Estimated by a model fitted to DFT

1. PtO2 (100) (Pnnm)/Rb2Se (110) (Fm-3m) junction: ML-r2SCAN+rVV10 work of separation 1.2 J/m²
2. Mg (0001) in contact with YPO4 (100) (zircon structure): ML-r2SCAN+rVV10 (remark: this method failed a lab check: a work of adhesion's change between two substrates) work of separation 0.7 J/m²
3. CoPt (101) (P4/mmm)/MoO3 (100) (Pnma) junction: ML-r2SCAN+rVV10 (remark: this method failed a lab check: work of separation) work of separation 0.8 J/m²
4. P4/mmm NbIr(100) on C2/m TaAs2(20-1): ML-r2SCAN+rVV10 work of separation 3.3 J/m²